A fitted model's guesses (not calculations):

Task: estimate the ML-r2SCAN+rVV10 result for the (012) surface of As2 Ba2 F1 Ga1 [P212121].
Answer: ionization potential (IP) 3.65 eV